Machine-learning estimates, not calculations

Compound & Symmetry & Case & Functional & Remark & Result \\
\hline
monoclinic ZrO2 & P21/c & nearest-neighbour pair of an extra H atom between lattice sites and an interstitial Co atom & ML-estimated HSE06 & - & binding energy associated with Co_i(+1) + H_i(-1) → Co_i–H_i(0) 0.69 eV \\
wurtzite AlN & - & -2 state of vacancy-mediated Hf_Al (V_Al partner) & estimated r2SCAN & - & energy barrier for diffusion (excluding formation) 2.68 eV \\
zinc-blende BAs & - & Cr_int in charge state +1 & ML-estimated r2SCAN & - & migration energy 2.06 eV \\
diamond & - & Au_C-V_C pair, q = 0 & estimated r2SCAN & - & migration enthalpy 8.33 eV \\
litharge-type SnO & - & Mg on Sn's site next to a vacancy of O & estimated HSE06 & - & binding energy in the neutral charge state 0.72 eV \\
zinc-blende GaAs & F-43m & Ga vacancy and one Ge atom in place of a host Ga atom on neighbouring sites & surrogate HSE06 & shallow levels aren't counted & transition level above valence band (0/-1) 0.21 eV \\
4H-SiC & P63mc & B on C's site next to Sn on C's site & surrogate HSE06 & - & reaction energy gain for B_C(0) + Sn_C(+1) → B_C–Sn_C(+1) 1.52 eV \\
wurtzite GaN & - & B on Ga's site next to Zr on Ga's site & ML-estimated HSE06 & - & energy lowering upon pairing, B_Ga(0) + Zr_Ga(+1) → B_Ga–Zr_Ga(+1) 0.16 eV \\
rutile (TiO2) & - & Ga_Ti-Mo_Ti pair & surrogate HSE06 & - & binding energy with pair and constituents neutral 2.72 eV \\
monoclinic HfO2 & P21/c & Y substituting for Hf next to a V_Hf vacancy & ML-predicted HSE06 & - & E_B (neutral) 0.96 eV \\
β-Si3N4 & - & nearest-neighbour configuration of B occupying one Si site and one Nb atom in place of a host Si atom & ML-estimated HSE06 & - & binding energy with pair and constituents neutral 3.28 eV \\
GeO2 & P3121 & mobile interstitial C, q = -2, α-quartz & surrogate HSE06 & - & long-range migration barrier 1.99 eV \\
diamond-cubic Ge & Fd-3m & nearest-neighbour pair of substitutional N on the Ge site and a single Ti atom replacing Ge & estimated HSE06 & - & binding energy with pair and constituents neutral 0.87 eV \\
rhombohedral perovskite LaAlO3 & - & Se on O's site next to a vacancy of Al & ML-HSE06 & - & Fermi-level-dependent binding energy at mid-gap 1.02 eV \\
rutile SnO2 & - & As_O substitution next to C at a Sn site & surrogate HSE06 & shallow levels aren't counted & charge transition level (0/-1) below the conduction band minimum 0.4 eV \\
α-Al2O3 & - & Sn replacing an Al atom next to a Cu interstitial & ML-estimated HSE06 & - & complex binding energy with E_F at the valence band's top -1.39 eV \\
cuprite Cu2O & - & interstitial Nb in charge state +2 & ML-HSE06 & - & migration enthalpy 0.78 eV \\
rock-salt MgO & - & indium on the magnesium site paired with a lanthanum atom occupying a magnesium site & estimated HSE06 & - & binding energy, neutral complex from neutral partners 0.45 eV \\
α-quartz SiO$_{2}$ & - & F dopant on an O site complexed with a vanadium interstitial defect & ML-estimated HSE & shallow levels aren't counted & (-/2-) thermodynamic transition level above the valence band edge 7.52 eV \\
beta-Ga2O3 & C2/m & complex of a S atom occupying an O site and a Cl atom at an interstitial site & surrogate HSE06 & shallow levels aren't counted & position of the +5/+3 level above the VBM 0.86 eV \\
zinc-blende AlAs & - & Fe interstitial paired with the S-on-As substitution at nearest-neighbour distance & ML-predicted HSE06 & - & binding energy evaluated at the valence band's top -0.57 eV \\
B4 ZnO & - & Cd substituting for Zn paired with F at an interstitial site at nearest-neighbour distance & estimated HSE06 & - & defect-pair binding energy for Cd_Zn(0) + F_i(0) → Cd_Zn–F_i(0) 0.38 eV \\
zinc-blende CdTe & - & Cr on interstitial sites carrying total charge +3 & surrogate HSE06 & - & activation energy for migration 0.97 eV \\
fluorite CaF2 & - & single Cr interstitial and an extra Cr atom between lattice sites on neighbouring sites & surrogate HSE06 & - & association energy for Cr_i(-1) + Cr_i(0) → Cr_i–Cr_i(-1) 0.71 eV \\